Estimates from a network trained on simulations

We ran ML-r²SCAN on In and Pt on each other's sites in Pt₃In [Pm-3m] (charge: 0) and found that its antisite pair formation energy (nearby sites) is 1.4 eV.

We ran an ML model of a dielectric-dependent hybrid + SOC on a β-(AlₓGa₁₋ₓ)₂O₃ (x = 0.25)/β-AlInₓGa₁₋ₓO₃ (x = 0.5) heterostructure on β-Al₀.₇₅In₀.₂₅GaO₃(001) (remark: this method failed a lab check) and found that its conduction-band edge of β-AlIn₀.₅Ga₀.₅O₃ above that of β-Al₀.₅Ga₁.₅O₃ is -0.2 eV.

When IGeTe [C2] is calculated with ML-r²SCAN, the optical dielectric constant is 7.9.

We ran ML-r2SCAN, quasi-harmonic to first order on BiBO₃ [P-1] and found that its mean linear thermal expansion coefficient at 300 K from r2SCAN is 8 10⁻⁶/K.